Estimated by a model fitted to DFT

formula & theory & remark & work of separation W$_{sep}$ [J/m^2] \\
\hline
film of orthorhombic Bi$_{2}$SiO$_{5}$(110) on antifluorite Na$_{2}$O(110) & ML-estimated r2SCAN+rVV10 & - & 1.85 \\
film of cubic YMg(110) on cubic Ag$_{2}$MoO$_{4}$(110) & ML-estimated r2SCAN+rVV10 & this method failed a lab check: work of separation & 3.81 \\
film of cubic PbTe(110) on α-SrTa$_{2}$O$_{6}$(001) & ML-estimated r2SCAN+rVV10 & - & 0.57 \\
film of chalcopyrite CuBS$_{2}$(101) on rhombohedral Ga$_{2}$O$_{3}$(01-12) & ML-estimated r2SCAN+rVV10 & - & 0.91 \\
film of cubic ScS(100) on cubic Laves phase MgCu$_{2}$(100) & ML-estimated r2SCAN+rVV10 & - & 1.3 \\
film of hexagonal Ru(0001) on orthorhombic Sr$_{2}$Ge(100) & ML-estimated r2SCAN+rVV10 & this method failed a lab check: work of separation & 1.46 \\
film of γ-Ni(110) on orthorhombic KCuO$_{2}$(110) & ML-estimated r2SCAN+rVV10 & this method failed a lab check: work of separation & 1.46 \\
Pbam PbZrO3(001) on Cmc21 Sr2Nb2O7(010) & ML-estimated r2SCAN+rVV10 & - & 1.13 \\
Au(111) on a NaF(110) substrate & ML-estimated r2SCAN+rVV10 & this method failed a lab check: a work of adhesion's change between two substrates & 0.5 \\
film of trigonal Ti$_{3}$O(0001) on cubic AuZn(100) & ML-estimated r2SCAN+rVV10 & - & 3.79 \\
film of MgCu2-type YPt$_{2}$(111) on tetragonal FePt(100) & ML-estimated r2SCAN+rVV10 & - & 3.63 \\
Zn(0001) on LaGaO3(010) (orthorhombic perovskite structure) & ML-estimated r2SCAN+rVV10 & this method failed a lab check: a work of adhesion's change between two substrates & 1.49 \\
film of marcasite-type NiSb$_{2}$(110) on tetragonal BaTe$_{3}$(001) & ML-estimated r2SCAN+rVV10 & this method failed a lab check: work of separation & 0.82 \\
Im-3m Ta(110) on F-43m AgI(111)A & ML-estimated r2SCAN+rVV10 & this method failed a lab check: work of separation & 1.62 \\
R-3m Tl2O(0001) on P63mc GaN(10-10) & ML-estimated r2SCAN+rVV10 & - & 0.7 \\
P63/mmc V2AlC(0001) on Ibam Ba2ZnBi2(010) & ML-estimated r2SCAN+rVV10 & this method failed a lab check: work of separation & 1.81 \\
P21/m Pt6Si5(001) on Fm-3m Pb(111) & ML-estimated r2SCAN+rVV10 & - & 2.16 \\
film of B2 NdZn(110) on tetragonal Zr$_{5}$Te$_{4}$(110) & ML-estimated r2SCAN+rVV10 & - & 1.42 \\
film of hexagonal Tm(0001) on B2 NdCd(111) & ML-estimated r2SCAN+rVV10 & - & 2.21 \\
Pd(001) on Mg-ended MgB2(0001) (aluminium diboride structure) & ML-estimated r2SCAN+rVV10 & this method has passed no lab check, and failed one on pairs that react & 4.27 \\
film of hexagonal InN(0001)B on rhombohedral KDyS$_{2}$(0001) & ML-estimated r2SCAN+rVV10 & - & 0.6 \\
film of orthorhombic CsO(010) on hexagonal CdS(0001)A & ML-estimated r2SCAN+rVV10 & - & 0.67 \\
film of hexagonal close-packed Os(0001) on hexagonal MoSe$_{2}$(0001) & ML-estimated r2SCAN+rVV10 & this method failed a lab check: work of separation & 1.22 \\
Ti(0001) on a VB(111) substrate & ML-estimated r2SCAN+rVV10 & this method has passed no lab check, and failed one on pairs that react & 5.36 \\